Ce₃FeInS₇ (space group P6₃, hexagonal); ML-r2SCAN meta-GGA (remark: without LO-TO splitting); highest-frequency Γ mode without LO–TO splitting: 350 cm-1
Na₂BeGeSe₄ (space group I4̄2m, tetragonal); ML-r2SCANh (remark: without LO-TO splitting); highest-frequency Γ mode without LO–TO splitting: 453 cm-1
ZrV₂Ru₃ (space group P2/m, monoclinic); ML-r2SCAN meta-GGA (remark: without LO-TO splitting); highest-frequency Γ mode without LO–TO splitting: 289 cm-1
K₂S₂ (space group P1̄, triclinic); ML-r2SCAN+rVV10 (remark: without LO-TO splitting); highest-frequency Γ mode without LO–TO splitting: 474 cm-1
SrPdF4 (space group I4/mcm); ML-r2SCAN meta-GGA (remark: without LO-TO splitting); highest-frequency Γ mode without LO–TO splitting: 510 cm-1
PtTe (space group R3̄m, rhombohedral); ML-r2SCAN+rVV10 (remark: without LO-TO splitting); highest-frequency Γ mode without LO–TO splitting: 187 cm-1
AsTeF (space group P2₁/m, monoclinic); ML-r2SCAN+rVV10 (remark: without LO-TO splitting); highest-frequency Γ mode without LO–TO splitting: 402 cm-1
GaPO₄ (space group Cc, monoclinic); ML-r2SCAN meta-GGA (remark: without LO-TO splitting); highest-frequency Γ mode without LO–TO splitting: 1196 cm-1
CsLa₃NdZn₄AsO₁₃ (space group P2/c, monoclinic); ML-r2SCAN meta-GGA (remark: without LO-TO splitting); highest-frequency Γ mode without LO–TO splitting: 699 cm-1
Al₂SnO₄ (space group Ama2, orthorhombic); ML-r2SCAN meta-GGA (remark: without LO-TO splitting); highest-frequency Γ mode without LO–TO splitting: 927 cm-1
CoMoF6 (space group R-3); ML-r2SCAN+U (remark: without LO-TO splitting); highest-frequency Γ mode without LO–TO splitting: 619 cm-1
AgMnAsO₄ (space group Pnma, orthorhombic); ML-r2SCAN+U (remark: without LO-TO splitting); highest-frequency Γ mode without LO–TO splitting: 840 cm-1
In2RuO5 (space group P1); ML-r2SCAN meta-GGA (remark: without LO-TO splitting); highest-frequency Γ mode without LO–TO splitting: 707 cm-1
ErMnO₅ (space group C222₁, orthorhombic); ML-PBE0 (remark: without LO-TO splitting); highest-frequency Γ mode without LO–TO splitting: 1033 cm-1
BeF₂ (space group P3₁21, trigonal); ML-r2SCAN0 (remark: without LO-TO splitting); highest-frequency Γ mode without LO–TO splitting: 932 cm-1
Hf2(CN2)F6 (space group I222); ML-r2SCANh (remark: without LO-TO splitting); highest-frequency Γ mode without LO–TO splitting: 2229 cm-1
Tb2Sc2Se3S3 (space group Ccc2); ML-r2SCAN+rVV10 (remark: without LO-TO splitting); highest-frequency Γ mode without LO–TO splitting: 344 cm-1
Zr₅UNb₆Ga₃C₉ (space group Cmmm, orthorhombic); ML-r2SCAN meta-GGA (remark: without LO-TO splitting); highest-frequency Γ mode without LO–TO splitting: 700 cm-1
Sc₄Sb₂Te₃Se₆ (space group Cmce, orthorhombic); ML-HSE06+D3 (remark: without LO-TO splitting); highest-frequency Γ mode without LO–TO splitting: 290 cm-1
La₄Co₇Cu₄Te₇O₃₀ (space group Pnma, orthorhombic); ML-r2SCAN+U (remark: without LO-TO splitting); highest-frequency Γ mode without LO–TO splitting: 770 cm-1
LaYMo₂N₆ (space group P1, triclinic); ML-r2SCAN meta-GGA (remark: without LO-TO splitting); highest-frequency Γ mode without LO–TO splitting: 907 cm-1
Mg₈Cd₃BeS₁₂ (space group Cm, monoclinic); ML-r2SCAN meta-GGA (remark: without LO-TO splitting); highest-frequency Γ mode without LO–TO splitting: 434 cm-1
K₂Tl₁₀Hg₃O₈ (space group Pmc2₁, orthorhombic); ML-r2SCAN meta-GGA (remark: without LO-TO splitting); highest-frequency Γ mode without LO–TO splitting: 494 cm-1
TiNb₅C₅ (space group Cm, monoclinic); ML-r2SCAN meta-GGA (remark: without LO-TO splitting); highest-frequency Γ mode without LO–TO splitting: 688 cm-1